Predictions of a model fitted to DFT (not calculations)

ScNbAs in Pnma, #62, point defect V_Sc⁰, under scandium-rich conditions
functional: ML-DFT (r2SCAN)
E_f: 2.61 eV

Cu5Si2Se7 in Cc, #9, point defect V_Si⁰, under silicon-rich conditions
functional: ML-DFT (r2SCAN)
E_f: 2.48 eV

LiAg3O2 in Ibam, neutral O vacancy, O-rich
functional: ML-DFT (r2SCAN)
E_f: 2.08 eV

Zr3Pd4Ga4 in Immm, #71, point defect V_Zr⁰, under zirconium-rich conditions
functional: ML-DFT (r2SCAN)
E_f: 2.93 eV